## BaSrTi2O6(110) [I4mm] [perovskite (100)]/SrHfO3(010) [Pnma] junction
ML-r2SCAN+rVV10 with HSE06 band edges results
ΔE_v (film relative to the substrate): 0.53 eV

## Bi2O2Te(112) [I4/mmm]/LaAlO3(110) [Pm-3m] junction
ML-r2SCAN+rVV10 with HSE06 band edges results
ΔE_v (film relative to the substrate): 2.53 eV

## P4/nmm ThOS(001) on I-42d CuAlSe2(101)
ML-r2SCAN+rVV10 with HSE06 band edges results
ΔE_v (film relative to the substrate): -1.17 eV

## La2O2S(0001) [P-3m1]/PtS2(0001) [P-3m1] junction
ML-r2SCAN+rVV10 with HSE06 band edges results
ΔE_v (film relative to the substrate): 0.05 eV

## LiH(100) [Fm-3m]/SiC(100) [F-43m] junction
ML-r2SCAN+rVV10 with HSE06 band edges results
ΔE_v (film relative to the substrate): -0.89 eV

## BaO(100) [Fm-3m]/InGaO3(11-20) [P6_3/mmc] junction
ML-r2SCAN+rVV10 with HSE06 band edges results
ΔE_v (film relative to the substrate): 0.92 eV

## CaF2(110) [Fm-3m]/LiCl(100) [Fm-3m] junction
ML-r2SCAN+rVV10 with HSE06 band edges results
ΔE_v (film relative to the substrate): -2.43 eV

## FeAs2(001) [Pnnm]/AlO2H(100) [Pnma] junction
ML-r2SCAN+rVV10 with HSE06 band edges results
ΔE_v (film relative to the substrate): 3.48 eV

## Lu2O3(110) [Ia-3]/WS2(0001) [P6_3/mmc] junction
ML-r2SCAN+rVV10 with HSE06 band edges results
ΔE_v (film relative to the substrate): -0.68 eV

## LiH(100) [Fm-3m]/Ac2O3(0001) [P-3m1] junction
ML-r2SCAN+rVV10 with HSE06 band edges results
ΔE_v (film relative to the substrate): 0.96 eV

## Pmn21 Te2SO7(010) on I4/mmm Ba2SnO4(001)
ML-r2SCAN+rVV10 with HSE06 band edges results
ΔE_v (film relative to the substrate): -3.44 eV

## PbTi3O7(101) [P2_1/m]/LaAlO3(110) [Pm-3m] junction, coincidence cell 2
ML-r2SCAN+rVV10 with HSE06 band edges results
ΔE_v (film relative to the substrate): 0.53 eV

## BiO2(001) [C2/c]/Si3Ge(210) [P-4m2] [diamond structure (310)] junction
ML-r2SCAN+rVV10 with HSE06 band edges results
ΔE_v (film relative to the substrate): -1.79 eV

## ZrSe2(0001) [P-3m1]/KBr(100) [Fm-3m] junction
ML-r2SCAN+rVV10 with HSE06 band edges results
ΔE_v (film relative to the substrate): 0.73 eV

## NdNbO4(22-1) [C2/c]/K2PtCl4(001) [P4/mmm] junction
ML-r2SCAN+rVV10 with HSE06 band edges results
remark: 4f levels left out
ΔE_v (film relative to the substrate): -1.85 eV

## Ba2In2O5(100) [Ima2]/TiCoSb(100) [F-43m] junction
ML-r2SCAN+rVV10 with HSE06 band edges results
ΔE_v (film relative to the substrate): -0.79 eV

## CdZnTe2(100) [P-4m2] [zincblende (110)]/BaSrTi2O6(100) [I4mm] [perovskite (110)] junction
ML-r2SCAN+rVV10 with HSE06 band edges results
ΔE_v (film relative to the substrate): 2.61 eV

## SrTiO3(110) [Pm-3m]/As2Te3(001) [C2/m] junction
ML-r2SCAN+rVV10 with HSE06 band edges results
ΔE_v (film relative to the substrate): -2.37 eV

## AgAlTe2(101) [I-42d]/Ge(110) [Fd-3m] junction, coincidence cell 2
ML-r2SCAN+rVV10 with HSE06 band edges results
ΔE_v (film relative to the substrate): -0.93 eV

## CaSnF6(01-12) [R-3]/Ga2AsP(100) [P-4m2] [zincblende (110)] junction
ML-r2SCAN+rVV10 with HSE06 band edges results
ΔE_v (film relative to the substrate): -6.36 eV

## Fm-3m LiCl(100) on I41/amd GdVO4(100)
ML-r2SCAN+rVV10 with HSE06 band edges results
remark: 4f levels left out
ΔE_v (film relative to the substrate): 0.62 eV

## MoO3(100) [Pnma]/Cu2CdGeSe4(001) [I-42m] junction
ML-r2SCAN+rVV10 with HSE06 band edges results
ΔE_v (film relative to the substrate): -2.48 eV

## YScO3(001) [Pnma]/CaMg2N2(0001) [P-3m1] junction
ML-r2SCAN+rVV10 with HSE06 band edges results
ΔE_v (film relative to the substrate): -2.43 eV

## HfSe3(001) [P2_1/m]/ZrSiO4(110) [I4_1/amd] junction
ML-r2SCAN+rVV10 with HSE06 band edges results
ΔE_v (film relative to the substrate): 3.60 eV

## Al4CO4(010) [Cmc2_1]/BaSiO3(001) [P2_12_12_1] junction
ML-r2SCAN+rVV10 with HSE06 band edges results
ΔE_v (film relative to the substrate): 0.48 eV

## Ag2BaSnSe4(100) [I222]/AlGaAs2(100) [P-4m2] [zincblende (110)] junction
ML-r2SCAN+rVV10 with HSE06 band edges results
ΔE_v (film relative to the substrate): 0.63 eV

## Fm-3m MgO(100) on P-3m1 BaMg2Bi2(0001)
ML-r2SCAN+rVV10 with HSE06 band edges results
ΔE_v (film relative to the substrate): -3.87 eV

## Ar(111) [Fm-3m]/Ge(111) [Fd-3m] junction, coincidence cell 3
ML-r2SCAN+rVV10 with HSE06 band edges results
ΔE_v (film relative to the substrate): -6.17 eV

## BaF2(111) [Fm-3m]/MgO(100) [Fm-3m] junction
ML-r2SCAN+rVV10 with HSE06 band edges results
ΔE_v (film relative to the substrate): -3.40 eV

## R-3m GeSb2Te4(0001) on F-43m AgI(110)
ML-r2SCAN+rVV10 with HSE06 band edges results
ΔE_v (film relative to the substrate): 0.91 eV

## F-43m CuI(100) on Fm-3m HoN(100)
ML-r2SCAN+rVV10 with HSE06 band edges results
remark: 4f levels left out
ΔE_v (film relative to the substrate): -0.05 eV

## I41/amd TiO2(112) on P2/c GdTaO4(001)
ML-r2SCAN+rVV10 with HSE06 band edges results
remark: 4f levels left out
ΔE_v (film relative to the substrate): 0.33 eV